Estimates for ideal, clean interfaces

Calculations on rhombohedral NiS (112̄0) covered by tetragonal FePt (100) with estimated r2SCAN+rVV10 yield a work of separation of 2.78 J/m².

With estimated r2SCAN+rVV10, we obtain for rhombohedral Bi₃Se₄ (0001) covered by Mn5Si3-type Ti₅Si₃ (0001) a work of separation of 2.81 J/m².